Task: estimate the ML-r2SCAN result for orthorhombic UIr₅Ga₂ (Immm).
Answer: C33 345 GPa

Task: estimate the ML-r2SCAN result for orthorhombic YZn₅Sb₃ (Pnma).
Answer: C33 104 GPa

Task: estimate the ML-r2SCAN result for orthorhombic Ba₃InAlAg₂ (Imm2).
Answer: C33 38 GPa

Task: estimate the ML-r2SCAN result for Y4Ga16Ir3Ru3 (P-62m).
Answer: C33 201 GPa

Task: estimate the ML-r2SCAN result for monoclinic SrCa₃IrO₆ (C2).
Answer: C33 214 GPa

Task: estimate the ML-r2SCAN result for Y2AuIn3 (Pmm2).
Answer: C33 118 GPa

Q: What does ML-r²SCAN+U give for monoclinic NaVS(AsS₄) (P2₁/c)?
A: The C33 is 43 GPa.

Task: estimate the ML-r2SCAN result for NaAl(CO2)2 (Pbcn).
Answer: C33 136 GPa

Task: estimate the ML-r2SCAN result for orthorhombic V₁₄Fe₃PdRu₂ (Cmmm).
Answer: C33 293 GPa

Task: estimate the ML-r²SCAN+rVV10 result for orthorhombic Mn₂Bi₆Pt₃Se₂S₈ (Pmmm).
Answer: C33 90 GPa

Task: estimate the ML-r2SCAN result for rhombohedral Mg₂Pd₃As (R-3m).
Answer: C33 214 GPa

Q: What does ML-r2SCAN give for hexagonal LaEuGa₇Ir₂ (P6₃/mmc)?
A: The C33 is 150 GPa.

Q: What does ML-r2SCAN give for ZrCu5P (P4/mmm)?
A: The C33 is 209 GPa.

Task: estimate the ML-r2SCAN result for ZnAlF5 (Immm).
Answer: C33 183 GPa

Task: estimate the ML-r²SCAN+rVV10 result for monoclinic MnPSe₄ (C2/m).
Answer: C33 140 GPa

Task: estimate the ML-r2SCAN result for tetragonal Sr₃Cu₂TeSeF₄ (P4mm).
Answer: C33 80 GPa

Task: estimate the ML-r2SCAN result for tetragonal SmMoSi (P4/nmm).
Answer: C33 172 GPa

Q: What does ML-r2SCAN give for monoclinic Ba₈Rh₂Pd (C2/m)?
A: The C33 is 21 GPa.

Task: estimate the ML-r2SCAN result for Mg6ZnCo (P4/mmm).
Answer: C33 65 GPa

Q: What does ML-r2SCAN give for tetragonal MgRh₂PtC (P4/mmm)?
A: The C33 is 398 GPa.

Task: estimate the ML-r²SCAN+rVV10 result for Po14H7NaO8 (P-1).
Answer: C33 37 GPa

Q: What does ML-r²SCAN+U give for monoclinic NaAmO₂ (C2/m)?
A: The C33 is 121 GPa.

Q: What does ML-r2SCAN give for rhombohedral LaYTi₉Al₆Rh₂ (R3m)?
A: The C33 is 197 GPa.

Task: estimate the ML-r²SCAN+U+rVV10 result for triclinic C₂H₁₄F₂Al₂P₂O₁₀Se₂ (P-1).
Answer: C33 45 GPa

Q: What does ML-r2SCAN give for triclinic Cu₂NiZn₃ (P1)?
A: The C33 is 223 GPa.

Q: What does ML-r2SCAN give for rhombohedral LaMg₃In₈ (R3m)?
A: The C33 is 68 GPa.

Task: estimate the ML-r2SCAN result for tetragonal Ca₅Zn₄Au (P4/mmm).
Answer: C33 59 GPa

Q: What does ML-r2SCAN give for WFe2Ag5 (I4/mmm)?
A: The C33 is 151 GPa.

Task: estimate the ML-r2SCAN result for Sr2AgIr7 (P4mm).
Answer: C33 222 GPa

Q: What does ML-r2SCAN give for trigonal La₃Zn₆Cu₄NiRh₄ (P-3m1)?
A: The C33 is 145 GPa.

Task: estimate the ML-r²SCAN+rVV10 result for monoclinic Fr₂U₃S₆ (C2/m).
Answer: C33 60 GPa

Task: estimate the ML-r2SCAN result for trigonal Y₃PdZn₂ (P-3m1).
Answer: C33 130 GPa